ML-HSE06 hybrid DFT gives a substitutional rhodium impurity at the magnesium site in tetragonal AgMg₂AlTe₄ in I-42m (remark: further charges may be stable) a (1+/0) charge transition level above the VBM of 0.36 eV. ML-r2SCAN+rVV10 with HSE06 band edges predicts that interstitial H in Mg2BrCl3 in R-3m (remark: further charges may be stable) has a (1+/0) charge transition level above the VBM of 3.60 eV. ML-DD-RSH-CAM gives a substitutional fluorine impurity at the selenium site in monoclinic BiRuSe in P2₁/c (remark: further charges may be stable) a (1+/0) charge transition level above the VBM of 0.41 eV. ML-r2SCAN with HSE06 band edges predicts that an interstitial copper atom in trigonal AlPO₄ in P3₁21 (remark: further charges may be stable) has a (1+/0) charge transition level above the VBM of 5.44 eV.